Compound	Functional	Remark	Result
interface of GaSb with Hg0.0625Mg0.9375Se on a (001) In0.125Al0.875Sb substrate	ML-HSE06 + SOC	this method failed a lab check	valence-band edge of GaSb above that of Hg0.0625Mg0.9375Se 2.0 eV
In0.4375Ga0.5625As0.375Sb0.625/In0.375Al0.625As on InP(110)	ML-HSE06 + SOC	this method failed a lab check	valence-band edge of In0.4375Ga0.5625As0.375Sb0.625 above that of In0.375Al0.625As 1.0 eV